Predictions of a model fitted to DFT for materials that may not exist (not calculations):

We ran ML-r2SCAN+rVV10 on Cs2Hg2MnCl8 (C2/m) and found that its electron DOS mass mde is 0.5 m_0.
We ran ML-r2SCAN+rVV10 on C20H22F4O6Au2 (C2) and found that its electron DOS mass mde is 5 m_0.
When KLiTe2 (C2) is calculated with ML-r2SCAN+rVV10, the electron DOS mass mde is 1.0 m_0.
We ran ML-r2SCAN+rVV10 on Ca2CdSe3 (Cc) and found that its electron DOS mass mde is 0.3 m_0.
When Gd3Mg2GaSn2O12 (R-3) is calculated with ML-r2SCAN, the electron DOS mass mde is 0.4 m_0.
We ran ML-r2SCAN on ZnLaPSe (R3m) and found that its electron DOS mass mde is 1.1 m_0.
We ran ML-r2SCAN on Rb2NaNbOBr5 (I4mm) and found that its electron DOS mass mde is 7 m_0.
When Mg3BiAs2P (Pnma) is calculated with ML-r2SCAN+rVV10, the electron DOS mass mde is 0.7 m_0.
We ran ML-r2SCAN on PbBIrO5 (P3121) and found that its electron DOS mass mde is 6 m_0.
When Li4BaSb2 (R-3m) is calculated with ML-r2SCAN+rVV10, the electron DOS mass mde is 1.3 m_0.
When Bi2MoO6 (P42/mnm) is calculated with ML-r2SCAN, the electron DOS mass mde is 1.3 m_0.
We ran ML-r2SCAN+rVV10 on C12H32S2Si4 (P321) and found that its electron DOS mass mde is 1.1 m_0.
We ran ML-r2SCAN+rVV10 on C12H8Cl2Fe2O2 (P21/c) and found that its electron DOS mass mde is 13 m_0.
When C19H13BrO (P-1) is calculated with ML-r2SCAN+rVV10, the electron DOS mass mde is 6 m_0.
We ran ML-r2SCAN on CaTi2MnO6 (R-3) and found that its electron DOS mass mde is 13 m_0.
When LiYSi2O6 (P21/c) is calculated with ML-r2SCAN, the electron DOS mass mde is 0.5 m_0.
When Cs3InSe3 (C2/m) is calculated with ML-r2SCAN, the electron DOS mass mde is 0.3 m_0.
When RbAcS2 (R-3m) is calculated with ML-r2SCAN+rVV10, the electron DOS mass mde is 1.3 m_0.
We ran ML-r2SCAN+rVV10 on K2MoO2F4 (C2/m) and found that its electron DOS mass mde is 13 m_0.
We ran ML-r2SCAN+U on CsCaCrO4 (P21/m) and found that its electron DOS mass mde is 6 m_0.
When La12Mg3Tl4Mo2Se18O15 (Imm2) is calculated with ML-r2SCAN, the electron DOS mass mde is 1.6 m_0.
When Sr3CoNb2O9 (P-3m1) is calculated with ML-r2SCAN+U, the electron DOS mass mde is 1.3 m_0.
We ran ML-r2SCAN on HLiSi2O5 (P21) and found that its electron DOS mass mde is 0.6 m_0.
When melilite-type Ca2ZnGe2O7 is calculated with ML-r2SCAN, the electron DOS mass mde is 0.4 m_0.